Properties predicted by machine learning for known or invented materials (not simulated directly)

[ML-r²SCAN shifted to the HSE06 gap] Mg4Zn3Nb2O12 in C2/c: refractive index in the long-wavelength limit = 1.95
[ML-r²SCAN+rVV10 shifted to the HSE06 gap] Na6Tl4Te5Br30 in Fm-3m: refractive index in the long-wavelength limit = 2.26
[ML-r²SCAN+U+rVV10 shifted to the HSE06 gap] Al3SeI3Si4 in P63/m: refractive index in the long-wavelength limit = 2.60
[ML-r²SCAN shifted to the HSE06 gap] Ga2GeS in I-42d: refractive index in the long-wavelength limit = 3.24
[ML-r²SCAN+rVV10 shifted to the HSE06 gap] Na3LuCl6 in R-3: refractive index in the long-wavelength limit = 1.64
[ML-r²SCAN+rVV10 shifted to the HSE06 gap] HgZnSeS in R3m: refractive index in the long-wavelength limit = 2.73
[ML-r²SCAN+rVV10 shifted to the HSE06 gap] Cs2La2ZrS6 in C2/m: refractive index in the long-wavelength limit = 2.19
[ML-r²SCAN shifted to the HSE06 gap] TiBi2RuO6 in R3: refractive index in the long-wavelength limit = 2.79